Rough figures, taken from calculations and perturbed at random.

For a system consisting of the interface of Mg0.0625Zn0.9375Te with MgTe0.5625S0.4375, strained to InP (001), the approximate HSE06 with spin–orbit coupling valence band offset ΔEv (positive if lower in the second layer) is 0.85 eV.
Density functional theory with approximate dielectric-dependent hybrid with spin–orbit coupling puts the valence band offset ΔEv (positive if lower in the second layer) for the interface of KSb0.75Ta0.25O3 with LaIn0.75Al0.25O3, strained to LaAl0.25In0.75O3 (001) at -0.66 eV.
For AlAs0.625Sb0.375/In0.875Ga0.125As on InP(001), the valence band offset ΔEv (positive if lower in the second layer) at the approximate HSE06 with spin–orbit coupling level of theory is about -0.2 eV.
For the interface of In0.75Al0.25As0.125Sb0.875 with InSb, strained to InSb (001), the valence band offset ΔEv (positive if lower in the second layer) expected from approximate HSE06 with spin–orbit coupling is -0.13 eV.
Density functional theory with approximate HSE06 with spin–orbit coupling puts the valence band offset ΔEv (positive if lower in the second layer) for Zn0.3125Cd0.6875S0.375Se0.625/Hg0.375Cd0.625S on InP(001) at 0.3 eV.
Method: approximate dielectric-dependent hybrid with spin–orbit coupling; property: valence band offset ΔEv (positive if lower in the second layer); structure: the interface of LaIn0.5Sc0.5O3 with Ba0.5Pb0.5Zr0.75Ge0.25O3, strained to BaZr0.75Sn0.25O3 (001); value: -0.36 eV.
Approximate HSE06 with spin–orbit coupling | the interface of In0.875Ga0.125As0.875P0.125 with InP, strained to InP (001) | valence band offset ΔEv (positive if lower in the second layer) | 0.33 eV
The short answer is that the approximate HSE06 with spin–orbit coupling valence band offset ΔEv (positive if lower in the second layer) for Zn0.5625Cd0.4375S/MgS on GaAs(001) is 0.9 eV.
At the approximate HSE06 with spin–orbit coupling level, the valence band offset ΔEv (positive if lower in the second layer) for the interface of GaSb with In0.0625Ga0.9375As0.3125Sb0.6875, strained to InAs (001) is about -0.13 eV.
For reference, the approximate HSE06 with spin–orbit coupling valence band offset ΔEv (positive if lower in the second layer) for the interface of GaAs with In0.25Al0.75As0.4375P0.5625, strained to GaAs (001) is 0.79 eV.
